# Estimates from a network trained on simulations for materials that may not exist (not first-principles results)

With ML-r2SCAN+rVV10, we obtain for non-crystalline C3H (ρ = 2.910 g/cm³) (remark: a learned potential made the glass) a Young's modulus E of 617 GPa.